Approximate values from a learned model for known or invented materials (not simulated directly).

ML-r²SCAN with HSE06's shift run on amorphous (Ga2O3)0.235(GeO2)0.432(WO3)0.333 (remark: a learned potential made the glass; this method failed a lab check) finished: predicted Tauc gap = 4.40 eV
ML-r²SCAN+rVV10 with HSE06 band edges run on Au(001)/Al2SiO5(101) (andalusite type) finished: electron barrier = 3.36 eV
ML-r²SCAN+rVV10 with HSE06 band edges run on cubic RbF(100)/rhombohedral AlF3(01-12) stack finished: valence offset (film less substrate) = 5.20 eV
ML-r²SCAN+rVV10 run on (310)-oriented MgZn2Te2O surface in Cmc21, no. 36 finished: surface energy = 0.46 J/m2
ML-DFT (r2SCAN) run on Ir in Fm-3m, no. 225, dilute Si impurity finished: heat of solution from its element = -0.43 eV
ML-DFT (r2SCAN) run on Fe9Ni16Sn3 in Pmmm, (021) surface finished: surface energy = 1.88 J/m2
ML-DFT (r2SCAN) run on La3Co2Ge2 in Immm, no. 71 finished: plasma frequency = 1.84 eV
ML-r²SCAN+rVV10 with HSE06 band edges run on Co(0001)/Hf-terminated SrHfO3(101) (orthorhombic perovskite type) finished: electron barrier = 2.73 eV